None of the values below was calculated or measured; each is a machine-learned estimate of what the named method would yield. Some random noise has been added.

Property: bulk-to-interface segregation energy; system: As at a site normally held by Ge at the interface of Ge(111) with an overlayer of Zr$_5$Ge$_3$ (Mn5Si3 type) (remark: an idealized interface); surrogate r2SCAN meta-GGA value: -1.4 eV.
What does surrogate r2SCAN meta-GGA give for the dopant segregation energy (positive if the dopant prefers the semiconductor interior to every interface site) of the Cr_i defect at the SiGe(110) face beneath a layer of Hf$_5$Ge$_3$ (Mn5Si3 type) (remark: an idealized interface)? -1.8 eV.
Method: surrogate r2SCAN meta-GGA; property: minimum segregation energy (interface minus semiconductor interior, at the most favourable site); structure: Be on a host lattice site located at the Si(001)/HfSn (relaxed from COD 2310242) boundary (remark: an idealized interface); value: -2.0 eV.
For the best-site segregation energy (interface minus semiconductor interior) for B on a host lattice site sitting between the Pb film and the Si(111) surface (remark: an idealized interface), the surrogate r2SCAN meta-GGA value is -0.2 eV.
In the case of the Al interstitial at the Si(110) face beneath a layer of HfGa$_3$ (remark: an idealized interface), the interfacial segregation energy (energy at the preferred interface site, taking the semiconductor interior as zero) from surrogate r2SCAN meta-GGA is -2.1 eV.
System: the Se_Si substitutional defect at the interface of Cr$_3$Si on SiGe(001) (remark: an idealized interface); functional: surrogate r2SCAN meta-GGA; segregation energy (dopant energy at the best interface site minus that inside the semiconductor): -1.95 eV.
The surrogate r2SCAN meta-GGA functional places the segregation energy (final minus initial energy as the dopant leaves the semiconductor interior for the best interface site) for W at an interstitial site at the Sb/Ge(110) interface (remark: an idealized interface) at about -1.1 eV.
The surrogate r2SCAN meta-GGA result for the solute segregation energy (energy with the dopant at its preferred interface site less that with it in the semiconductor) of vanadium at an interstitial site at the boundary between Si(111) and a film of Ir (remark: an idealized interface) is about -1.54 eV.
